Within ML-r2SCAN+rVV10, the (10-14) surface of Y8AuTe4Se3 in R-3m is found to have a surface energy per unit area of 0.76 J m-2.